Output of a DFT surrogate for possibly hypothetical materials (not first-principles results):

ML-r2SCAN with spin–orbit coupling run on Se11H16Cl2N2OPd in C2 finished: SOC-induced valence-band spin splitting = 22.71 meV
ML-r2SCAN with spin–orbit coupling run on Cs3Rb2Y5S20 in P4/nbm finished: SOC-induced valence-band spin splitting = 0.00 meV